Estimates for ideal, clean interfaces

* K(110) on PbWO4(001) (scheelite structure): ML-predicted r2SCAN+rVV10 (remark: this method failed a lab check: a work of adhesion's change between two substrates) ideal work of separation 0.85 J/m^2
* Fm-3m Au(100) on P-3m1 La2O2Se(01-11): ML-predicted r2SCAN+rVV10 (remark: this method failed a lab check: work of separation) ideal work of separation 0.94 J/m^2
* Pm-3m NbIr3(110) on Pm-3m ScPt(110): ML-predicted r2SCAN+rVV10 ideal work of separation 4.43 J/m^2
* Ta2AlC(0001)/Ir3Si(001) stack: ML-predicted r2SCAN+rVV10 ideal work of separation 6.99 J/m^2
* F-43m TiNiSn(110) on P-3m1 Li2CeP2(0001): ML-predicted r2SCAN+rVV10 ideal work of separation 1.32 J/m^2
* hexagonal NbN(10-11)/Au(110) stack: ML-predicted r2SCAN+rVV10 ideal work of separation 3.23 J/m^2
* hexagonal CuAlO2(10-10)/FeS2(100) stack: ML-predicted r2SCAN+rVV10 ideal work of separation 0.45 J/m^2
* Al(100)/Co2MnGa(100) stack: ML-predicted r2SCAN+rVV10 ideal work of separation 4.95 J/m^2
* Pd5B2(100)/Pd2Si(11-21) stack: ML-predicted r2SCAN+rVV10 ideal work of separation 2.98 J/m^2
* Fm-3m Ni(111) on R-3 Ba2BiSbO6(0001): ML-predicted r2SCAN+rVV10 (remark: this method failed a lab check: work of separation) ideal work of separation 0.72 J/m^2
* PdTe(0001)/Nb3Ge(111) stack: ML-predicted r2SCAN+rVV10 ideal work of separation 3.46 J/m^2
* SmRh(100)/Re(10-11) stack: ML-predicted r2SCAN+rVV10 ideal work of separation 4.7 J/m^2
* TmAu(100)/MgS(100) stack: ML-predicted r2SCAN+rVV10 (remark: this method failed a lab check: work of separation) ideal work of separation 1.47 J/m^2
* Ti5Si3(10-10)/ScAlO3(100) stack: ML-predicted r2SCAN+rVV10 (remark: this method failed a lab check: work of separation) ideal work of separation 2.64 J/m^2
* Pm-3m NiAl(111) on P6/mmm ThNi2(10-11): ML-predicted r2SCAN+rVV10 ideal work of separation 3.42 J/m^2
* Fe3Al2Si4(010)/MgTiO3(01-12) stack: ML-predicted r2SCAN+rVV10 (remark: this method failed a lab check: work of separation) ideal work of separation 1.7 J/m^2
* P63/mcm Zr5Al3C(0001) on I4/mcm Ni2B(110): ML-predicted r2SCAN+rVV10 ideal work of separation 4.14 J/m^2
* BaSrTi2O6(110) [perovskite (100)]/SrTiO3(100) stack: ML-predicted r2SCAN+rVV10 ideal work of separation 2.93 J/m^2
* Al3Sc(111) on Mo2N(001) (anti-anatase structure): ML-predicted r2SCAN+rVV10 (remark: this method has passed no lab check, and failed one on pairs that react) ideal work of separation 3.06 J/m^2
* CoGa3(001)/AlP(100) stack: ML-predicted r2SCAN+rVV10 (remark: this method failed a lab check: work of separation) ideal work of separation 1.86 J/m^2
* I41/amd Sn(110) on P63/mmc YCuO2(10-10): ML-predicted r2SCAN+rVV10 (remark: this method failed a lab check: work of separation) ideal work of separation 0.74 J/m^2
* SrS(100)/ThCl4(001) stack: ML-predicted r2SCAN+rVV10 ideal work of separation 0.48 J/m^2
* ZrMo2O8(20-1)/SrMg2As2(0001) stack: ML-predicted r2SCAN+rVV10 ideal work of separation 1.02 J/m^2
* P63/mmc Pm(0001) on Fm-3m NdSe(100): ML-predicted r2SCAN+rVV10 ideal work of separation 1.47 J/m^2